{"formula": "triclinic Sr8Te2Se3S3", "sg": "P1", "xc": "ML-r²SCAN and r²SCAN+rVV10", "ionic permittivity": 6}
{"formula": "orthorhombic BaMg2Se3", "sg": "Immm", "xc": "ML-r²SCAN", "ionic permittivity": 10}
{"formula": "AgAsSe2", "sg": "R-3", "xc": "ML-r²SCAN", "ionic permittivity": 4.1}
{"formula": "tetragonal TmGeSbO6", "sg": "P42nm", "xc": "ML-r²SCAN", "ionic permittivity": 9}
{"formula": "cubic sodium tetrachlorozincate", "sg": "Fd-3m", "xc": "ML-r²SCAN", "ionic permittivity": 2.8}
{"formula": "cubic CaRh2O4", "sg": "Fd-3m", "xc": "ML-r²SCAN", "ionic permittivity": 3.9}
{"formula": "monoclinic LiCa2ReN4", "sg": "P21/m", "xc": "ML-r²SCAN", "ionic permittivity": 8}
{"formula": "monoclinic samarium orthoantimonate", "sg": "P2/c", "xc": "ML-r²SCAN", "ionic permittivity": 9}
{"formula": "NiW3(PO4)6", "sg": "P1", "xc": "ML-r²SCAN+U and HSE06", "ionic permittivity": 6}
{"formula": "triclinic SrBi2PbS8", "sg": "P-1", "xc": "ML-r²SCAN and r²SCAN+rVV10", "ionic permittivity": 28}
{"formula": "trigonal SrCaTi2Te2O12", "sg": "P-31c", "xc": "ML-r²SCAN", "ionic permittivity": 10}
{"formula": "monoclinic La6InAl3Se14", "sg": "Pc", "xc": "ML-r²SCAN+U and HSE06", "ionic permittivity": 14}